crystal, symmetry, system, functional, remark, result
VO(PO4), No. 9, -, ML-r2SCAN meta-GGA, -, high-frequency dielectric constant 4.16
MoTi4, I4/mmm, (112) surface, ML-r2SCAN meta-GGA, -, vacuum work function 3.99 eV
V5Sn3C, No. 193, (0001) surface, ML-DFT (PBEsol), -, surface energy 1.64 J/m2
"Fm-3m NaF(100) on Pna21 CdP2(110), fit 3", -, -, ML-r²SCAN+rVV10 with HSE06 band edges, -, valence band offset (film relative to the substrate) -4.64 eV
cubic NaI(100)/trigonal CaZn2As2(0001), -, -, ML-r²SCAN+rVV10 with HSE06 band edges, -, valence band offset (film relative to the substrate) -2.27 eV
Hf, No. 194, dilute Ir solute, ML-r2SCAN meta-GGA, -, solution energy relative to the elemental solute -0.38 eV
Cu2SnGeS4, Pmn21, Ge vacancy, ML-r²SCAN with HSE06 band edges, further charges may be stable, (+/0) charge transition level above the VBM 0.07 eV
ZnAl2SnN4, No. 82, -, ML-r2SCAN meta-GGA, -, G 100 GPa
Li12Ge6In, No. 148, (0001) surface, an ML model of the study of adsorption in HSE06 (starting from r²SCAN's structures), -, HSE06 adsorption energy of H -0.16 eV
Na2LiNpO4, No. 10, -, ML-r2SCAN meta-GGA, -, static dielectric constant κ 13.7
RbPt2S3, R-3m, As on S's site, ML-HSE06 hybrid DFT, further charges may be stable, (0/−) charge transition level above the VBM 1.09 eV
Sr3Ga3SbSi2O14, No. 150, "Ga and Si on each other's sites, charge: 0", ML-r2SCAN meta-GGA, -, formation energy of a pair of neighbouring anti-site defects 1.08 eV
VSb2Se6, P1, -, ML-HSE06 hybrid DFT, -, estimated band gap 0.35 eV
amorphous SiO2/HfO2 with an oxide layer of 75% Sm and 25% Ti, -, -, ML-r2SCAN meta-GGA, a learned potential made the glass; this method failed a lab check; the HfO2 is largely crystalline, threshold voltage shift -0.363 V
Sm3FeAlO7, No. 173, (10-10) surface, ML-r2SCAN meta-GGA, 4f levels left out, ionization potential 3.69 eV
amorphous Fe62Co16B22 (at.%), -, -, ML-r2SCAN meta-GGA, a learned potential made the glass, E_form 0.01 eV/atom
Ta5Sn2P4Pb3Se6, No. 194, (10-10) surface, ML-r2SCAN meta-GGA, -, vacuum work function 4.30 eV
CdAl3Sb5, No. 4, -, ML-r2SCAN meta-GGA, -, r2SCAN high-frequency relative permittivity 12.8
VBi2SbO8, R3, -, ML-r²SCAN+rVV10, -, estimated band gap 2.12 eV
rhombohedral BaSnF6(10-10)/tetragonal Cu2ZnSiTe4(110), -, -, ML-r²SCAN+rVV10 with HSE06 band edges, -, valence band offset (film relative to the substrate) -6.32 eV
amorphous Ge21Si20Sb14Te14Se31 (at.%), -, -, an ML model of a learned potential, -, density 4.38 g/cm³
Ba2La2Ga3Ag, No. 147, (02-21) surface, ML-r2SCAN meta-GGA, -, vacuum work function 2.60 eV
amorphous Th0.6Ga0.4O1.1N0.47/AlGaAs2 interface, -, -, ML-r²SCAN with hybrid band edges, a learned potential made the glass; this method failed a lab check, electron injection barrier 0.61 eV
Ag3TeS4, No. 31, -, ML-HSE06 hybrid DFT, -, estimated band gap 0.00 eV
Sc3Zn2Bi5Te10S4, P-1, -, ML-r²SCAN+rVV10, -, estimated band gap 0.80 eV
Li2PdH2, No. 139, -, ML-r2SCAN meta-GGA, -, compression modulus 53 GPa
amorphous Ge45Si6Te27Se22 (at.%), -, -, ML-r²SCAN+rVV10, a learned potential made the glass, E_form -0.03 eV/atom
Pb(001)/MoO2(010) (tugarinovite type), -, -, ML-r²SCAN+rVV10, this method failed a lab check, ideal work of separation (W_sep) 0.52 J/m2
Na2LiCoC2O7, No. 11, -, ML-r²SCAN+U, -, compression modulus 69 GPa
CuBe3O4, I-42m, -, ML-r²SCAN+U, -, CBM effective mass 6.0 m_e
LuBi15O16(SO3)8, No. 1, (01-1) surface, ML-r2SCAN meta-GGA, -, surface energy 0.47 J/m2
Sr23ZnNi24O72, No. 8, -, ML-r²SCAN+U, -, E_f -1.82 eV/atom